Output of a DFT surrogate for materials that may not exist (not first-principles results)

## Tc3Cu/a-HfO2 interface
ML-DFT-r2SCAN results
remark: a learned potential made the glass
unrelaxed work of separation: 2.09 J/m2

## largely disordered WY/a-ZrO2 interface, with 7 O/nm² at the interface
ML-DFT-r2SCAN results
remark: a learned potential made the glass
unrelaxed work of separation: 4.02 J/m2

## TcRh/a-HfO2 interface
ML-DFT-r2SCAN results
remark: a learned potential made the glass
unrelaxed work of separation: 2.08 J/m2

## crystalline TaZr/a-Al2O3 interface, with 7 O/nm² at the interface
ML-DFT-r2SCAN results
remark: a learned potential made the glass
unrelaxed work of separation: 2.25 J/m2

## CoAl on amorphous ZrO2
ML-DFT-r2SCAN results
remark: a learned potential made the glass
unrelaxed work of separation: 2.45 J/m2

## crystalline Zr3ReN4/a-Al2O3 interface
ML-DFT-r2SCAN results
remark: a learned potential made the glass
unrelaxed work of separation: 1.31 J/m2

## BaZn/a-Al2O3 interface
ML-DFT-r2SCAN results
remark: a learned potential made the glass
unrelaxed work of separation: 2.11 J/m2

## Mo3Ir/a-HfSiO4 interface, with 4.5 O/nm² at the interface
ML-DFT-r2SCAN results
remark: a learned potential made the glass
unrelaxed work of separation: 1.72 J/m2

## Y3Ga/a-Al2O3 interface, with 4.5 O/nm² at the interface
ML-DFT-r2SCAN results
remark: a learned potential made the glass
unrelaxed work of separation: 3.43 J/m2

## MnRu/a-HfO2 interface, with 7 O/nm² at the interface
ML-DFT-r2SCAN results
remark: a learned potential made the glass
unrelaxed work of separation: 2.36 J/m2

## MgZr/a-SiO2 interface
ML-DFT-r2SCAN results
remark: a learned potential made the glass
unrelaxed work of separation: 1.35 J/m2

## crystalline Hf/a-HfSiO4 interface, with 4.5 O/nm² at the interface
ML-DFT-r2SCAN results
remark: a learned potential made the glass
unrelaxed work of separation: 2.26 J/m2

## AlIn/a-HfSiO4 interface
ML-DFT-r2SCAN results
remark: a learned potential made the glass
unrelaxed work of separation: 0.63 J/m2

## V3Nb on amorphous HfO2
ML-DFT-r2SCAN results
remark: a learned potential made the glass
unrelaxed work of separation: 3.49 J/m2

## Ta3Ru/a-ZrO2 interface, with 7 O/nm² at the interface
ML-DFT-r2SCAN results
remark: a learned potential made the glass
unrelaxed work of separation: 3.18 J/m2

## TlMo/a-HfSiO4 interface
ML-DFT-r2SCAN results
remark: a learned potential made the glass
unrelaxed work of separation: 0.31 J/m2

## Ta3Ca on amorphous ZrO2
ML-DFT-r2SCAN results
remark: a learned potential made the glass
unrelaxed work of separation: 2.96 J/m2

## NbBi on amorphous SiO2
ML-DFT-r2SCAN results
remark: a learned potential made the glass
unrelaxed work of separation: 0.04 J/m2

## largely disordered Ca3Mo/a-ZrO2 interface, with 2 O/nm² at the interface
ML-DFT-r2SCAN results
remark: a learned potential made the glass
unrelaxed work of separation: 3.98 J/m2

## Ga3Ru/a-ZrO2 interface
ML-DFT-r2SCAN results
remark: a learned potential made the glass
unrelaxed work of separation: 0.94 J/m2

## IrCa/a-HfO2 interface
ML-DFT-r2SCAN results
remark: a learned potential made the glass
unrelaxed work of separation: 2.74 J/m2

## crystalline Ta3HfN4/a-Al2O3 interface
ML-DFT-r2SCAN results
remark: a learned potential made the glass
unrelaxed work of separation: 1.04 J/m2

## MnSi/a-Al2O3 interface
ML-DFT-r2SCAN results
remark: a learned potential made the glass
unrelaxed work of separation: 0.97 J/m2

## W3Al on amorphous HfO2
ML-DFT-r2SCAN results
remark: a learned potential made the glass
unrelaxed work of separation: 2.55 J/m2

## TiOs on amorphous HfO2
ML-DFT-r2SCAN results
remark: a learned potential made the glass
unrelaxed work of separation: 3.47 J/m2

## largely disordered PtZr/a-Al2O3 interface, with 7 O/nm² at the interface
ML-DFT-r2SCAN results
remark: a learned potential made the glass
unrelaxed work of separation: 3.28 J/m2

## Pb3Ni/a-SiO2 interface
ML-DFT-r2SCAN results
remark: a learned potential made the glass
unrelaxed work of separation: 0.04 J/m2

## V3Mo/a-HfO2 interface
ML-DFT-r2SCAN results
remark: a learned potential made the glass
unrelaxed work of separation: 3.32 J/m2

## CdGa on amorphous Al2O3 with 7 O/nm² between them
ML-DFT-r2SCAN results
remark: a learned potential made the glass
unrelaxed work of separation: 2.87 J/m2

## crystalline Ag3Cu/a-Al2O3 interface
ML-DFT-r2SCAN results
remark: a learned potential made the glass
unrelaxed work of separation: 0.59 J/m2

## largely disordered IrV/a-HfO2 interface
ML-DFT-r2SCAN results
remark: a learned potential made the glass
unrelaxed work of separation: 3.64 J/m2

## Nb3Rh/a-ZrO2 interface
ML-DFT-r2SCAN results
remark: a learned potential made the glass
unrelaxed work of separation: 3.21 J/m2